Machine-learning estimates for real and hypothetical materials (not simulated directly).

orthorhombic Na6MgCd2Si3O12 in Pmn21, orthorhombic
functional: ML-r²SCAN+U and HSE06
elastic constant (C33): 114 GPa

trigonal La6Mg12Ga10CuAg3Au in P3, trigonal
functional: ML-r2SCAN
hydrostatic bulk modulus: 59 GPa